Crystal	Symmetry	Functional	Spin polarization at E_F [%]
tetragonal Ga2IrRh	#123	ML-r2SCAN	-2